| Formula | Space group | Functional | Direct absorption at 589 nm [per μm] |
|---|---|---|---|
| NaLuF4 | #12 | ML-r2SCAN shifted to the HSE06 gap | 0 |